NiTe₂/1L ZrNCl junction by ML-r²SCAN+rVV10 => unrelaxed work of adhesion 0.22 J m-2
NbSe₂/1L ZrS₃ junction by ML-r²SCAN+rVV10 => unrelaxed work of adhesion 0.27 J m-2
PtTe₂/1L Bi₂Te₃ junction by ML-r²SCAN+rVV10 => unrelaxed work of adhesion 0.28 J m-2
TaC(100)/1L BiOI junction by ML-r²SCAN+rVV10 => unrelaxed work of adhesion 0.48 J m-2
Cd(101̄0)/1L InSe junction by ML-r²SCAN+rVV10 => unrelaxed work of adhesion 0.34 J m-2
Ti₂CCl₂/1L PbI₂ junction by ML-r²SCAN+rVV10 => unrelaxed work of adhesion 0.19 J m-2
monolayer MoSi2N4 on Fe(110) by ML-r²SCAN+rVV10 => unrelaxed work of adhesion 0.44 J m-2
monolayer PdS2 on Au(111) by ML-r²SCAN+rVV10 => unrelaxed work of adhesion 0.69 J m-2
TaC(100)/1L PdSe₂ junction by ML-r²SCAN+rVV10 => unrelaxed work of adhesion 1.49 J m-2
monolayer α-In2Se3 (tetrahedral In down) on TaSe2 by ML-r²SCAN+rVV10 => unrelaxed work of adhesion 0.24 J m-2
Fe(110)/1L GaSe junction by ML-r²SCAN+rVV10 => unrelaxed work of adhesion 1.07 J m-2
Mo(111)/1L HfS₂ junction by ML-r²SCAN+rVV10 => unrelaxed work of adhesion 2.15 J m-2